A fitted model's guesses (not calculations).

According to ML-r2SCAN and r2SCAN+rVV10, BaCd2P2 [P-3m1, No. 164] has a clamped-ion dielectric permittivity ε(∞) of 10.1.